Machine-learning estimates, not calculations

Task: estimate the ML-estimated hybrid DFT (HSE06) result for Fe on Hf's site next to W on Hf's site in HfZrO4 in Pc (an ordered alloy) (remark: shallow levels aren't counted).
Answer: charge-state transition level (2+/3+) referenced to the VBM 0.43 eV